1. tetragonal zinc monoxide (ZnO) in P4$_{2}$/mmc, #131, (101) surface: ML-DFT (r2SCAN) predicted band gap energy at the crystal face 1.01 eV
2. BiHg3O2(TiO3)2I in Pmmn, at 300 K: ML-r²SCAN+rVV10 C$_{V}$ per unit volume 2.18 MJ/(m³ K)